In place of calculations or measurements, all entries below give a machine-learned model's estimate of what the named method would yield. Some random noise has been added.

For one F atom in an interstitial position added to a vacant site bordered by three Ge in substitutional positions in silicon, estimated HSE06 gives the interstitial binding energy (relative to the existing neutral cluster and a distant neutral interstitial, positive if bound) as about 2.9 eV.
Within the estimated r2SCAN approximation, the relaxed separation work (lower of the values for leaving the impurity on the film or on the substrate) for an overlayer of Sn(100) on AlF3(01-12) (rhombohedral trifluoride structure) with H at a dose of 1.1e15 cm^-2 at the buried interface (remark: not checked against measurements) takes the value about 0.0 J/m².
For one B atom in place of a host Ga atom in the first coordination shell of interstitial Au in GaAs (F-43m), we find the estimated HSE06 pairing energy (isolated neutral defects minus neutral pair, positive if bound) to be about 1.16 eV.
Based on estimated HSE06, the complex binding energy (sum of the two neutral formation energies minus that of the neutral pair) for Ru at a site normally held by Ce and substitutional Sb on the O site on neighbouring sites in fluorite CeO2 is estimated at 4.5 eV.
At the estimated r2SCAN level, the dopant segregation energy for one Co atom in an interstitial position at the interface that Si(110) forms with Ru (hcp) (remark: an idealized interface) is about -3.1 eV.
In the estimated r2SCAN+rVV10 description of an interface holding O at 6.0 atoms per nm² between Sn(100) and Hf-ended orthorhombic perovskite-type SrHfO3(101) (remark: this method failed a lab check: a work of adhesion's change between two substrates), the work of separation (relaxed, with the impurity staying on whichever surface gives the lower energy) is about 1.32 J/m2.
Result for Ge containing one H atom in an interstitial position attached to a complex of one vacancy and four C on adjoining lattice sites, estimated HSE06 level, interstitial trapping energy (energy before capture minus energy after, neutral charge states throughout): about 3.22 eV.
In this work, the interstitial trapping energy (energy before capture minus energy after, neutral charge states throughout) for the Cl_i defect trapped by the Te2V cluster in silicon at the estimated HSE06 level is about 3.3 eV.
Estimated dopant segregation energy (best interface site relative to the semiconductor interior, negative if the interface is preferred) for a single Te atom replacing Si where Mg meets Si(001) (remark: an idealized interface) (estimated r2SCAN): about -2.3 eV.
The estimated r2SCAN functional places the bulk-to-interface transfer energy (dopant energy at the best interface site minus that in the semiconductor) for interstitial Pt at the boundary between SiGe(001) and a film of alpha-FeSi2 (remark: an idealized interface) at about -2.2 eV.
Turning to the Ca5Ge3/Si(110) interface with Al at an interstitial site (remark: an idealized interface), the estimated r2SCAN dopant segregation energy amounts to -2.3 eV.
At the estimated HSE06 level, the pairwise binding energy for the Al_i defect paired with a single Bi atom replacing O at nearest-neighbour distance in rhombohedral LaAlO3 (remark: all defects neutral) is 3.76 eV.
